ML-DFT-r2SCAN predicts that Hf6IrSe2 (space group P-62m) has a shear modulus of 73 GPa.
ML-DFT-r2SCAN gives the (001) surface of Ti3Sn7 (space group C2/m) a surface energy γ of 0.56 J/m^2.
ML-r2SCAN+rVV10 predicts that an Al(110)/orthorhombic CaSnO3(001) junction, coincidence cell 2 (remark: this method failed a lab check) has a work of separation of 2.44 J/m^2.
ML-r2SCAN and r2SCAN+rVV10 gives Y5Ag5Te5Se3S2 (space group P-6m2) a static relative permittivity of 17.4.
ML-DFT-r2SCAN predicts that the Ca-Ir-Pt-Ga compound Ca2Ir2PtGa3 (space group Cm) has a plasma frequency ωp of 3.90 eV.
ML-DFT-r2SCAN gives the Ti-Pd-Ag-Pb compound Ti2Pd5Ag4Pb (space group P4/mmm) a shear modulus of 38.3 GPa.
ML-DFT-r2SCAN gives the Ba-Ag-Al compound BaAgAl (space group C2/m) a bulk modulus B of 32.8 GPa.
an ML model of a learned potential gives amorphous Si-Ti-O (cation ratio Si:Ti = 97:3) a mass density ρm of 2.16 g cm⁻³.
ML-DFT-r2SCAN gives crystalline W3Rh on amorphous HfSiO4 with 4.5 O/nm² between them (remark: a learned potential made the glass) a work per unit area to separate the interface without relaxation of 1.43 J/m^2.
ML-DFT-r2SCAN predicts that the U-Zn-In compound U2ZnIn (space group P4/mmm) has a shear modulus of 36.6 GPa.
ML-DFT-r2SCAN predicts that the (110) surface plane of chalcopyrite MgSnP2 has a r2SCAN-calculated adsorption energy E_ads for H2O of -1.14 eV.
ML-r2SCAN+rVV10 gives melt-quenched amorphous Si30.8Al3O66.2 (remark: a learned potential made the glass) a material density of 2.25 g cm⁻³.
ML-DFT-r2SCAN predicts that ordered Mg2Ge0.5Si0.5 (space group P4/mmm) has an estimated band gap of 0.34 eV.
ML-r2SCAN+rVV10 gives the corundum-type Ga2O3(0001)–V(110) interface (remark: this method failed a lab check) a work of separation of 2.55 J/m^2.
ML-r2SCAN+rVV10 with HSE06 band edges gives CsPbF3(100) with a MoSe2(0001) overlayer a band offset VBM(MoSe2) − VBM(CsPbF3) of -0.59 eV.
ML-DFT-r2SCAN gives thallium osmium fluoride (Tl2OsF6) (space group P-3m1) an average electron effective mass of 35 m0.
ML-r2SCAN+U and HSE06 predicts that CsMnCr2SnF13 (space group Imma) has a static relative permittivity of 6.38.
ML-DFT-r2SCAN predicts that the Ba-Mg-Zn-Ni compound BaMg11Zn9Ni3 (space group I4_1/amd) has a bulk modulus B of 60 GPa.
ML-DFT-r2SCAN gives Y and Ru on each other's sites in Ru-Y compound RuY (space group P2_13) (charge: 0) a formation energy of a close antisite pair of 2.86 eV.
ML-r2SCAN+rVV10 gives the Zn-Pd-Bi compound ZnPdBi (space group P3m1) an estimated band gap of 0.00 eV.
ML-r2SCAN+rVV10 predicts that amorphous Hf71Ta15Al14 oxide (remark: a learned potential made the glass) has a material density of 8.64 g cm⁻³.
ML-r2SCAN+rVV10 with HSE06 band edges gives SnO2(100) with a Rb2TeCl6(100) overlayer a band offset VBM(Rb2TeCl6) − VBM(SnO2) of 1.86 eV.
ML-RPBE gives the (31-2) surface plane of sodium copper oxide (Na3Cu3O4) (space group C2/m) a ΔE_O (RPBE) of 2.15 eV.
ML-r2SCAN+rVV10 gives ordered Ca0.5Sr0.5O (space group P4/mmm) a shear modulus of 71 GPa.
ML-r2SCAN+rVV10 predicts that AgMg(110) on Si-ended V3Si(111) (A15 structure) (remark: this method failed a lab check) has a work of separation of 2.33 J/m^2.
ML-r2SCAN+rVV10 predicts that Li(110) on ThO2(111) (fluorite structure) (remark: this method failed a lab check) has a work of separation of 0.81 J/m^2.
ML-DFT-r2SCAN gives a Nb3Au gate on amorphous ZrO2 (remark: a learned potential made the glass; this method failed a lab check) an eWF of 4.01 eV.
ML-r2SCAN+rVV10 with HSE06 band edges gives MgSe2(100) with a CaS(100) overlayer a band offset VBM(CaS) − VBM(MgSe2) of -0.20 eV.
ML-r2SCAN+rVV10 predicts that a PrN(100)/ScSe(100) junction (remark: this method failed a lab check) has a work of separation of 1.12 J/m^2.
ML-r2SCAN+rVV10 predicts that strontium silver beryllium phosphide (Sr2AgBe2P3) (space group P6_3/mmc) has a shear modulus of 46.9 GPa.
ML-r2SCAN+rVV10 predicts that ordered Ba0.75Ca0.25Te (space group Cmmm) has an average linear thermal expansion coefficient at 300 K of 13.7 ppm/K.
ML-DFT-r2SCAN gives melt-quenched amorphous Si17Al14.4B3.7Ba1.8O63 (remark: a learned potential made the glass) a static dielectric constant ε0 of 5.62.